Estimates, from a fitted model

# ML-estimated volume per atom [Å³]; ML-estimated shear modulus [GPa]
Na₂CdGeO₄ | 14.27, 24
Ta2FeNiSn2 | 17.57, 80
CsTbNiWO₆ | 13.65, 57
Rb2BSeClF12 | 16.72, 5.4
gadolinium cobalt fluoride (Gd₇CoF₁₂) (R3̄, no. 148) | 16.30, 31
Ca₂Zn₂As₂O | 18.88, 43
potassium molybdenum oxide (K₂MoO₈) | 15.47, 11
Rb₃PrSi₅H₂O₁₄ | 14.73, 27
PdB₅H₉C₂N₂O₉ | 10.01, 13
scandium niobium oxide (Sc₁₁Nb₃O₂₄) (P1, no. 1) | 11.50, 80
Li₂C₄P₂Se₇ClH₁₀ (P1̄, no. 2) | 16.53, 6.1
Ba₂I₄H₆O₄F (C2, no. 5) | 19.52, 9
YRe₂SiS₃N₄ | 16.28, 49
Co₄Ge₀.₉₈Pt₀.₀₂V₄H₁₂O₂₂ | 9.89, 29
Na3GaCl6 | 24.1, 9
Li₃ClO₅ | 10.41, 24